## CaHg2Cd2O5 in Cc, (100) surface, from the bulk band edges
ML-r2SCAN+rVV10 results
VBM depth below vacuum: 5.49 eV